Sc2Hf2Ir3 (space group C2/m); ML-r²SCAN, quasi-harmonic to first order; direction-averaged linear expansion coefficient αL(300 K) computed with the r2SCAN functional 7.5 ppm/°C
SnV2O6 (space group P42/mnm); ML-r²SCAN, quasi-harmonic to first order; direction-averaged linear expansion coefficient αL(300 K) computed with the r2SCAN functional 7.0 ppm/°C
LiAlO2 (space group P63/mmc); ML-r²SCAN; average linear thermal expansivity at T = 300 K 13.2 ppm/°C
ordered Cd0.75Mg0.25S (space group I-42m); ML-r²SCAN; average linear thermal expansivity at T = 300 K 4.5 ppm/°C